Machine-learning estimates, not calculations

Formula, Functional, Remark, Result
P-3m1 Ta2C(01-11) on Pm-3m RuAl(110), ML-estimated r2SCAN+rVV10, -, interface separation energy 4.43 J/m²
Ag(001)–TaC(110) interface, ML-estimated r2SCAN+rVV10, "this method has passed no lab check, and failed one on pairs that react", work of interfacial separation per unit area 2.5 J/m²
hexagonal Ti2GaC(0001)/rock-salt InTe(100), ML-estimated r2SCAN+rVV10, -, interface separation energy 2.97 J/m²
orthorhombic AgCu2PS4(010)/monoclinic As2Te3(001), ML-estimated r2SCAN+rVV10, -, interface separation energy 0.33 J/m²
P63/mmc Ru2B3(10-12) on P4/mmm CuAu(101), ML-estimated r2SCAN+rVV10, -, interface separation energy 3.28 J/m²
marcasite-type CuSe2(010)/WC-type ZrTe(11-20), ML-estimated r2SCAN+rVV10, -, interface separation energy 1.7 J/m²
Cmcm YGe3(010) on Pca21 PtGeSe(010), ML-estimated r2SCAN+rVV10, this method failed a lab check: work of separation, interface separation energy 2.41 J/m²
I4/mcm Ta5Ge3(110) on Cmcm CaTi2O4(001), ML-estimated r2SCAN+rVV10, -, interface separation energy 2.72 J/m²